Machine-learning estimates, not calculations

A single Pd atom replacing Si adjacent to an extra Fe atom between lattice sites in Si-I was studied in estimated HSE06 (remark: shallow levels aren't counted), where its transition level for +1/0 relative to the VBM equals 0.46 eV.
Within ML-HSE06, a complex of zirconium in place of one calcium atom and interstitial carbon in fluorite CaF2 (remark: shallow levels aren't counted) is found to have a ε(+3/+2) above the valence band maximum of 3.5 eV.
A complex of a Cu interstitial and a F interstitial in α-quartz SiO2 was studied in ML-HSE06 (remark: shallow levels aren't counted), where its energy of the 0/-2 transition above the valence band top equals 6.74 eV.
Within ML-estimated HSE06, a nearest-neighbor pair of a Be interstitial and a V_O vacancy in rutile SnO2 (remark: shallow levels aren't counted) is found to have a +4/+2 level, VBM-referenced of 1.5 eV.
Barium at a zirconium site next to a beryllium atom at an interstitial site in m-ZrO2 was studied in estimated HSE06 (remark: shallow levels aren't counted), where its thermodynamic 0/-2 level above the valence band equals 4.65 eV.
Within estimated HSE06, a single Ga vacancy immediately neighbouring Ca occupying one Ga site in zinc-blende GaAs [F-43m] (remark: shallow levels aren't counted) is found to have a thermodynamic -3/-4 level above the valence band of 1.18 eV.
The La_B-V_N complex in BN [F-43m] was studied in ML-estimated HSE06 (remark: shallow levels aren't counted), where its E(0/-1) − E_VBM equals 4.23 eV.
Y on Sc's site next to interstitial H in bixbyite Sc2O3 was studied in ML-predicted HSE06 (remark: shallow levels aren't counted), where its thermodynamic charge transition level (+1/-1) from the valence band equals 3.72 eV.
Within ML-predicted HSE06, a single P atom replacing Si with substitutional Zr on the Si site as its nearest neighbour in β-Si3N4 (remark: shallow levels aren't counted) is found to have a ε(+1/-1) above the valence band maximum of 3.65 eV.
Fe on Ge's site next to Sb on Ge's site in rutile GeO2 was studied in ML-HSE06 (remark: shallow levels aren't counted), where its transition level above valence band (+1/0) equals 1.01 eV.
An empty Al lattice site paired with the Se_O substitutional defect at nearest-neighbour distance in α-Al2O3 was studied in ML-HSE06 (remark: shallow levels aren't counted), where its -2/-3 thermodynamic level (from VBM) equals 3.57 eV.
An extra Na atom between lattice sites paired with Al occupying one Si site at nearest-neighbour distance in zircon-type ZrSiO4 was studied in ML-estimated HSE06 (remark: shallow levels aren't counted), where its (0/-2) level measured from the valence band maximum equals 6.24 eV.
Within ML-HSE06, C at a site normally held by Al with the La_Al substitutional defect as its nearest neighbour in wurtzite AlN (remark: shallow levels aren't counted) is found to have a transition level above valence band (-2/-3) of 5.02 eV.
P occupying one O site with Cl at a site normally held by O as its nearest neighbour in cubic Y2O3 was studied in surrogate HSE06 (remark: shallow levels aren't counted), where its thermodynamic +4/+2 level above the valence band equals 2.04 eV.
Within estimated HSE06, Ti on B's site next to interstitial N in zinc-blende BAs (remark: shallow levels aren't counted) is found to have a (0/-1) level measured from the valence band maximum of 1.7 eV.
Within estimated HSE06, the first-neighbour pair formed by an extra Ni atom between lattice sites and a single Zn atom replacing Ga in α-GaN (remark: shallow levels aren't counted) is found to have a 0/-1 thermodynamic level (from VBM) of 2.48 eV.
The B_Zr-B_Zr pair in HfZrO4 [Pc] (an ordered alloy) was studied in ML-estimated HSE06 (remark: shallow levels aren't counted), where its position of the 0/-2 level above the VBM equals 1.57 eV.
Within surrogate HSE06, the Cd_Cu-Cl_O complex in cuprite Cu2O (remark: shallow levels aren't counted) is found to have a (+2/0) level measured from the valence band maximum of 0.56 eV.
One Nb atom in place of a host La atom as a nearest neighbour of In substituting for La in hexagonal La2O3 was studied in ML-estimated HSE06 (remark: shallow levels aren't counted), where its E(+2/+1) − E_VBM equals 3.74 eV.
The first-neighbour pair formed by an interstitial H atom and one Cu atom in an interstitial position in baddeleyite-type HfO2 was studied in ML-estimated HSE06 (remark: shallow levels aren't counted), where its ε(0/-2) above the valence band maximum equals 5.2 eV.
A complex of a Mo_Al substitution and a strontium atom occupying an aluminum site in rhombohedral perovskite LaAlO3 was studied in estimated HSE06 (remark: shallow levels aren't counted), where its thermodynamic charge transition level (+3/+2) from the valence band equals 0.34 eV.
Ca on In's site next to Si on In's site in bixbyite In2O3 [Ia-3] was studied in surrogate HSE06 (remark: shallow levels aren't counted), where its thermodynamic +1/0 level above the valence band equals 0.7 eV.
The F interstitial adjacent to a single Ga atom replacing C in diamond (C) was studied in ML-predicted HSE06 (remark: shallow levels aren't counted), where its ε(0/-1) − E_V equals 1.61 eV.
Within ML-predicted HSE06, the nearest-neighbour configuration of an interstitial Sn atom and a single Cl atom replacing O in litharge-type SnO (remark: shallow levels aren't counted) is found to have a E(+3/+1) − E_VBM of 0.31 eV.